Estimates for ideal, clean interfaces

Calculations on Cu(100) covered by NiMnSb(111) with ML-predicted r2SCAN+rVV10 yield an ideal work of separation of 2.82 J m-2.

Calculations on SrTiO3(110) covered by YMg(111) with ML-predicted r2SCAN+rVV10 (remark: this method failed a lab check: work of separation) yield an ideal work of separation of 1.71 J m-2.

With ML-predicted r2SCAN+rVV10, we obtain for Cu2CdSiTe4(001) covered by CaCl2(110) an ideal work of separation of 0.31 J m-2.

With ML-predicted r2SCAN+rVV10, we obtain for cubic La(110) covered by Nb(100) an ideal work of separation of 2.68 J m-2.